Estimated by a model fitted to DFT

At the ML-predicted r2SCAN+rVV10 level, Al(001) on ScB2(10−11) (aluminium diboride structure) (remark: this method has passed no lab check, and failed one on pairs that react) shows an interfacial work of separation of 2.52 J m⁻². At the ML-predicted r2SCAN+rVV10 level, Cu$_{3}$Au (111)/C (111) (diamond type) (remark: this method failed its lab check) shows an interfacial work of separation of 1.3 J m⁻². According to ML-predicted r2SCAN+rVV10, a Cu$_{3}$Sn (100)/Os (10$\bar{1}$1) junction has an interfacial work of separation of 4.45 J m⁻². According to ML-predicted r2SCAN+rVV10, Fd-3m LaMg2(110) on P63/mmc V2GaC(10-10) has an interfacial work of separation of 1.96 J m⁻². At the ML-predicted r2SCAN+rVV10 level, P42/mnm TiO2(100) on P-43m Cu3VS4(110) shows an interfacial work of separation of 0.68 J m⁻². At the ML-predicted r2SCAN+rVV10 level, an Ag (111)/TlSe (211) junction (remark: this method failed a lab check: work of separation) shows an interfacial work of separation of 1.15 J m⁻². At the ML-predicted r2SCAN+rVV10 level, a TeO$_{3}$ (01$\bar{1}$2)/MgTi$_{2}$O$_{5}$ (110) junction shows an interfacial work of separation of 1.98 J m⁻². At the ML-predicted r2SCAN+rVV10 level, a NbP (103)/Ru (10$\bar{1}$0) junction shows an interfacial work of separation of 4.28 J m⁻². At the ML-predicted r2SCAN+rVV10 level, a BiI$_{3}$ (01$\bar{1}$2)/LaSeF (0001) junction shows an interfacial work of separation of 0.49 J m⁻². At the ML-predicted r2SCAN+rVV10 level, a NiGe (001)/ZrSi (010) junction shows an interfacial work of separation of 2.34 J m⁻². According to ML-predicted r2SCAN+rVV10, I4/mcm Ta2B(101) on Pm-3m ScRh3(100) has an interfacial work of separation of 5.56 J m⁻². At the ML-predicted r2SCAN+rVV10 level, a Pt (110)/Bi$_{2}$O$_{2}$Se (112) junction (remark: this method failed a lab check: work of separation) shows an interfacial work of separation of 1.86 J m⁻². At the ML-predicted r2SCAN+rVV10 level, I4/mmm SrGa4(112) on Fm-3m PtSn2(110) shows an interfacial work of separation of 1.28 J m⁻². At the ML-predicted r2SCAN+rVV10 level, a Nb (100)/cubic NbN (100) junction shows an interfacial work of separation of 2.81 J m⁻². According to ML-predicted r2SCAN+rVV10, P-6m2 MoP(10-11) on P6/mmm VB2(10-11) has an interfacial work of separation of 3.15 J m⁻². According to ML-predicted r2SCAN+rVV10, a LiTa$_{3}$O$_{8}$ (010)/YF$_{3}$ (010) junction has an interfacial work of separation of 0.57 J m⁻².